# Values estimated by a neural network for materials that may not exist (not calculations)

Task: estimate the ML-r²SCAN result for monoclinic Ba₂Ca(PO₄)₂ [C2/m] (temperature: 300).
Answer: mean lattice thermal conductivity with one isotope of each element at 300 K by the Boltzmann equation in r2SCAN 1.56 W/(m K)

Task: estimate the ML-r²SCAN+rVV10 with HSE06 band edges result for MnPt(001) (P4/mmm)/CaSnO₃(001) (Pnma) (remark: this method failed a lab check).
Answer: electron barrier 0.50 eV

Q: What does ML-r²SCAN give for non-crystalline Si₀.₅₅Sr₀.₄₅O₁.₀₃₃N₀.₃₄₄ (remark: a learned potential made the glass)?
A: The formation energy is -2.64 eV/atom.

Task: estimate the ML-r²SCAN result for cubic MnMg₁₃Cu₁₈ [Fm-3m].
Answer: predicted band gap 0.00 eV

Task: estimate the ML-r²SCAN with HSE06's shift result for non-crystalline 82.4HfO₂·12.4Nb₂O₅·5.3La₂O₃ (remark: a learned potential made the glass; this method failed a lab check).
Answer: predicted Tauc gap 4.46 eV

Q: What does ML-r²SCAN+rVV10 give for rhombohedral BaSrBiI [R3m] (temperature: 300)?
A: The mean lattice thermal conductivity with one isotope of each element at 300 K by the Boltzmann equation in r2SCAN is 1.19 W/(m K).

Q: What does ML-r²SCAN+D3 give for non-crystalline Ge₁₈As₅₅Te₂₂Se₅ (remark: a learned potential made the glass)?
A: The predicted gap without tail states is 1.17 eV.

Q: What does an ML model of a learned potential give for amorphous Ta57La22Al21 oxide?
A: The density is 6.09 g/cm³.